crystal, theory, remark, electron barrier height [eV]
PtTe₂(0001) deposited on NaH(100), ML-r²SCAN+rVV10 with HSE06 band edges, this method failed a lab check, 3.93
FeAl₆(001) deposited on AgAlSe₂(101), ML-r²SCAN+rVV10 with HSE06 band edges, this method failed a lab check, 0.72
Ir(110) deposited on NaYS₂(101̄4), ML-r²SCAN+rVV10 with HSE06 band edges, this method failed a lab check, 0.98
Pm-3m LaMg(100) on P6322 SrTa4O11(11-20), ML-r²SCAN+rVV10 with HSE06 band edges, this method failed a lab check, 0.55
Pt(110) deposited on RbTbSe₂(101̄4), ML-r²SCAN+rVV10 with HSE06 band edges, this method failed a lab check; 4f levels left out, 1.16
VN(100) deposited on Bi₂Se₃O₁₀(111̄), ML-r²SCAN+rVV10 with HSE06 band edges, this method failed a lab check, 0.86
ZrC(100) deposited on Ar(111), ML-r²SCAN+rVV10 with HSE06 band edges, this method failed a lab check, 3.01
"MgAg(100) deposited on CaO(100), coincidence cell 2", ML-r²SCAN+rVV10 with HSE06 band edges, this method failed a lab check, 1.91